Estimates for ideal, clean interfaces

When P63/mmc Mg(10-10) on Pnma YCuS2(100) is calculated with estimated r2SCAN+rVV10 (remark: this method failed a lab check: work of separation), the interfacial work of separation is 0.7 J m-2.

We ran estimated r2SCAN+rVV10 on I41md NbP(103) on I4/mcm Ta2Ni(211) and found that its interfacial work of separation is 4.23 J m-2.

We ran estimated r2SCAN+rVV10 on Fm-3m RbF(100) on R-3m CaCN2(01-12) and found that its interfacial work of separation is 0.38 J m-2.

We ran estimated r2SCAN+rVV10 on the VIr3 (100) [Pm-3m]/Cr5B3 (101) [I4/mcm] interface and found that its interfacial work of separation is 6.35 J m-2.

When the ScGe2 (021) [Cmcm]/CuI (110) [F-43m] interface is calculated with estimated r2SCAN+rVV10 (remark: this method failed a lab check: work of separation), the interfacial work of separation is 0.79 J m-2.

We ran estimated r2SCAN+rVV10 on the Ta5N6 (10-10) [P6_3/mcm]/Nb2Se3 (10-1) [P2_1/m] interface and found that its interfacial work of separation is 1.79 J m-2.

When the LaAlO3 (10−14) (rhombohedral perovskite type)–Ni (111) interface is calculated with estimated r2SCAN+rVV10 (remark: this method failed a lab check: a work of adhesion's change between two substrates), the interfacial work of separation is 1.48 J m-2.

We ran estimated r2SCAN+rVV10 on the ScB12 (111) [Fm-3m]/BeO (0001)B [P6_3mc] interface (remark: this method failed a lab check: work of separation) and found that its interfacial work of separation is 2.99 J m-2.

We ran estimated r2SCAN+rVV10 on Im-3m Mo(111) on R-3 Pd20Te7(11-20) and found that its interfacial work of separation is 3.84 J m-2.

When the Ta3B2 (111) [P4/mbm]/PdTe (10-10) [P6_3/mmc] interface is calculated with estimated r2SCAN+rVV10, the interfacial work of separation is 2.68 J m-2.

When R-3c Ni3C(10-14) on Cmcm ScGe(111) is calculated with estimated r2SCAN+rVV10, the interfacial work of separation is 3.35 J m-2.

When the Nb2B3 (010) [Cmcm]/NdTe (100) [Fm-3m] interface is calculated with estimated r2SCAN+rVV10, the interfacial work of separation is 2.14 J m-2.

When Cmcm ZrSi2(001) on P4/mmm FeNi(001) is calculated with estimated r2SCAN+rVV10, the interfacial work of separation is 3.81 J m-2.

When the Cu2GeTe3 (010) [Imm2]/ScAl3 (110) [Pm-3m] interface is calculated with estimated r2SCAN+rVV10, the interfacial work of separation is 1.68 J m-2.

We ran estimated r2SCAN+rVV10 on I4/mmm Ba2ZnN2(110) on I4/m Ga2Te5(100) and found that its interfacial work of separation is 0.5 J m-2.

When the IrO2 (100) [P4_2/mnm]/K3AuO (110) [Pm-3m] interface is calculated with estimated r2SCAN+rVV10 (remark: this method failed a lab check: work of separation), the interfacial work of separation is 1.3 J m-2.

When Im-3m Na(100) on Fm-3m CaS(100) is calculated with estimated r2SCAN+rVV10 (remark: this method failed a lab check: work of separation), the interfacial work of separation is 0.44 J m-2.

We ran estimated r2SCAN+rVV10 on I41/amd YSi2(001) on I4/mcm W2B(001) and found that its interfacial work of separation is 5.51 J m-2.

We ran estimated r2SCAN+rVV10 on the Ti5Si3 (0001) [P6_3/mcm]/MgAl2Se4 (0001) [R-3m] interface (remark: this method failed a lab check: work of separation) and found that its interfacial work of separation is 0.73 J m-2.

We ran estimated r2SCAN+rVV10 on the LaSn3 (110) [Pm-3m]/ZnAl2S4 (110) [Fd-3m] interface (remark: this method failed a lab check: work of separation) and found that its interfacial work of separation is 1.03 J m-2.

When Pbcn Mo2C(010) on P42/mnm MgH2(110) is calculated with estimated r2SCAN+rVV10 (remark: this method failed a lab check: work of separation), the interfacial work of separation is 2.38 J m-2.

We ran estimated r2SCAN+rVV10 on the Fe (110) [Im-3m]/Ca3BN3 (110) [P4/mmm] interface (remark: this method failed a lab check: work of separation) and found that its interfacial work of separation is 1.88 J m-2.

When the ZnO (10−10) (wurtzite type)–Ca (001) interface is calculated with estimated r2SCAN+rVV10 (remark: this method failed a lab check: a work of adhesion's change between two substrates), the interfacial work of separation is 1.9 J m-2.

We ran estimated r2SCAN+rVV10 on the NbB2 (10-11) [P6/mmm]/As2SO6 (001) [P2_12_12] interface (remark: this method failed a lab check: work of separation) and found that its interfacial work of separation is 0.73 J m-2.